Neural-network predictions for real and hypothetical materials (not simulated directly):

ML-r2SCAN+rVV10 run on InPO4 (space group Pnma), (110) surface finished: surface energy = 0.98 J/m2
ML-HSE06 with spin–orbit coupling run on junction between In0.3125Ga0.6875As0.125Sb0.875 and magnesium selenide on GaAs(001) (remark: this method failed a lab check) finished: electron barrier from the first layer into the second = 0.40 eV
ML-DFT-r2SCAN run on intermetallic Pd9AuBi2(110) slab (space group No. 123) finished: surface energy = 1.30 J/m2
ML-DFT-r2SCAN run on amorphous SiO2/HfO2 with an oxide layer of 75% Tb and 25% Pm (remark: a learned potential made the glass; this method failed a lab check; the HfO2 is largely crystalline) finished: threshold shift = -0.452 V